Surrogate-model predictions (not first-principles results):

ScBeCF in P63mc
functional: ML-r²SCAN
m_e*: 0.7 m0

Sc6Ta5W3N16(100) slab in Amm2, #38
functional: ML-PBEsol
surface energy per unit area: 2.5 J/m2

Mg5AuIn4 in P4/mmm, #123
functional: ML-r²SCAN
average linear thermal expansion coefficient at 300 K: 22 ppm/°C

AlZrBr7(11-2) slab in P21/c, #14
functional: ML-r²SCAN
ionization potential: 7.4 eV

Zn7AgSb7P in Pbca, #61, temperature: 300
functional: ML-r²SCAN
Tr(κ_L)/3 of the isotopically pure material at 300 K (BTE, r2SCAN functional): 1.2 W m⁻¹ K⁻¹

ordered GeSe0.8S0.2(11-23) slab in R3m, #160, from the bulk band edges
functional: ML-HSE06
ionization potential: 4.8 eV

Cu9SnP2 in P4/nmm, #129
functional: ML-r²SCAN
bulk modulus: 136 GPa

YMgInCl6 in P-31c, #163
functional: ML-r2SCAN+rVV10
estimated band gap: 3.7 eV

Li5Nb2PbAuO11 in C2, #5
functional: ML-r²SCAN
m_e*: 2.0 m0

Zr8GeC4Se3 in Cmm2
functional: ML-r²SCAN
electrical resistivity at 300 K: 35 μΩ-cm

NaNbO3–CaSnO3 heterointerface, coherently strained to (001)-oriented LaAlO3
functional: an ML model of a dielectric-dependent hybrid+SOC
remark: this method failed a lab check
valence band offset E_v(NaNbO3) − E_v(CaSnO3): 0.6 eV

SrSiSb2 in C2/c, #15
functional: ML-r2SCAN+rVV10
m_e*: 0.4 m0

CaNi3ZnC in P6/mmm
functional: ML-r²SCAN
shear modulus: 64 GPa

platinum(IV) oxide(110) slab in P42/mnm, #136, from the bulk band edges
functional: ML-HSE06
ionization potential: 8.2 eV

CsNaBi in I4/mmm, (103) surface
functional: ML-r2SCAN+rVV10
surface energy per unit area: 0.3 J/m2

Sr0.5Ca0.5HfO3/KTaO3 on K0.5Na0.5NbO3(001)
functional: an ML model of a dielectric-dependent hybrid+SOC
remark: this method failed a lab check
valence band offset E_v(Sr0.5Ca0.5HfO3) − E_v(KTaO3): -0.1 eV